# Properties predicted by machine learning for materials that may not exist (not first-principles results)

SrMg3Cu2Pd6 (space group P-6) by ML-DFT (r2SCAN) -> unscreened plasma frequency 4.4 eV
Y4MgTe5 (yttrium magnesium telluride) (space group No. 156) by ML-DFT (r2SCAN) -> unscreened plasma frequency 2.2 eV
intermetallic CaNiPt4 (space group No. 65) by ML-DFT (r2SCAN) -> unscreened plasma frequency 4.7 eV
Sr3Ga3NiAgSn (space group No. 189) by ML-DFT (r2SCAN) -> unscreened plasma frequency 3.5 eV